Predictions of a model fitted to DFT (not calculations):

BaLaAs₂S₆ in P2₁/c, (001)-oriented surface, from the bulk band edges by ML-hybrid DFT (HSE06) => ionization potential (IP) 5.29 eV
Mg₂Ge₂AsP₃ in C2, (001)-oriented surface, from the bulk band edges by ML-DFT (r2SCAN) => ionization potential (IP) 4.72 eV
Ba₂RaH₆F₁₂ in I4̄2d, (110)-oriented surface, from the bulk band edges by ML-hybrid DFT (HSE06) => ionization potential (IP) 9.94 eV
NdBe2BN3H in P-62c, (0001) surface, from the bulk band edges by ML-hybrid DFT (HSE06) (remark: 4f levels left out) => ionization potential (IP) 3.98 eV